## Fm-3m ZrN(100) on Cmc21 Mg2PN3(100)
ML-r²SCAN+rVV10 with HSE06 band edges results
remark: this method failed a lab check
φ_Bn: 2.32 eV